Machine-learned estimates follow: all values approximate what the named method would give, and none is a calculation or measurement. Some random noise has been added.

In the case of the Li interstitial at the interface of Si(001) with an overlayer of amorphous Hf2La2O7 (remark: an idealized interface; a learned potential made the glass), the segregation energy (negative when the best interface site is more stable than a site inside the semiconductor) from ML-predicted r2SCAN is about -2.2 eV.
For a system consisting of an interface holding 2/3 ML of N between Cr(110) and Ti-ended Mn5Si3-type Ti5Si3(0001) (remark: not checked against measurements), the ML-predicted r2SCAN relaxed work of separation is 3.44 J/m2.
ML-predicted r2SCAN | Nb(110)/CaF2(111) (fluorite structure) with 11.0 atoms/nm² of B between film and substrate (remark: not checked against measurements) | relaxed separation work (lower of the values for leaving the impurity on the film or on the substrate) | about 0.23 J/m2
The pair binding strength (energy by which the neutral pair lies below its separate neutral constituents) obtained with ML-predicted HSE06 for C substituting for Ge directly beside an interstitial Co atom in Ge (Fd-3m) is 1.0 eV.
Estimated segregation energy (final minus initial energy as the dopant leaves the semiconductor interior for the best interface site) for Zn on the Ge sublattice where Ca5Si3 meets Ge(111) (remark: an idealized interface) (ML-predicted r2SCAN): about -0.23 eV.
Density functional theory with ML-predicted r2SCAN puts the minimum segregation energy (interface minus semiconductor interior, at the most favourable site) for Mn at an interstitial site at the interface of Si(111) with an overlayer of YPb2 (remark: an idealized interface) at about -0.84 eV.
For a system consisting of Ir(111)/MoB2(01-12) (rhombohedral MoB2 structure) with 8.1 atoms of S per square nanometre between film and substrate (remark: not checked against measurements), the ML-predicted r2SCAN film-substrate work of separation (including relaxation, with the impurity remaining on the surface where it is more stable) is about 0.55 J/m².
In ML-predicted HSE06, the full dissociation energy (cost of separating the cluster into a vacancy and individual dopants, all neutral) associated with the dopant-decorated vacancy In3NV in Ge (Fd-3m) is 4.3 eV.
Next is C at an interstitial site at the junction of CoSi2 and Si(111) (remark: an idealized interface), where ML-predicted r2SCAN puts the solute segregation energy (energy with the dopant at its preferred interface site less that with it in the semiconductor) at -2.0 eV.
In the case of the Br_O substitutional defect in the first coordination shell of a single Y atom replacing Sn in SnO (P4/nmm), the complex binding energy (sum of the two neutral formation energies minus that of the neutral pair) from ML-predicted HSE06 is 0.5 eV.
We report the ML-predicted r2SCAN solute segregation energy (energy with the dopant at its preferred interface site less that with it in the semiconductor) for interstitial O in the interfacial region of TiRh3/SiGe(110) (remark: an idealized interface) as -0.70 eV.
Turning to one Ta atom in an interstitial position where amorphous La2O3 meets Ge(001) (remark: an idealized interface; a learned potential made the glass), the ML-predicted r2SCAN segregation energy (dopant energy at the best interface site minus that inside the semiconductor) amounts to about -6.61 eV.
Next is the vacancy-centred AlS2V cluster in Si, where ML-predicted HSE06 puts the total association energy (energy released when the vacancy and all dopants come together, all species neutral) at about 6.91 eV.
ML-predicted r2SCAN | Lu on Si(001) with a single W interstitial at the interface (remark: an idealized interface) | interfacial segregation energy | -3.2 eV
We report the ML-predicted HSE06 neutral-pair binding energy for a complex of an extra Pt atom between lattice sites and substitutional H on the O site at nearest-neighbour separation in SnO2 (P42/mnm) as 4.19 eV.
If ML-predicted HSE06 is used for the S2Zn2V cluster in silicon, the resulting total binding energy (neutral cluster relative to all its separate neutral parts, positive if bound) is 9.1 eV.
Note on Nb at an interstitial site at the interface of Ge(110) with an overlayer of Nb3Ge (A15) (remark: an idealized interface): interface segregation energy with ML-predicted r2SCAN is -3.5 eV.
ML-predicted r2SCAN | a substitutional Al atom located at the SiGe(001)/WSi2 boundary (remark: an idealized interface) | minimum segregation energy (interface minus semiconductor interior, at the most favourable site) | about -0.94 eV
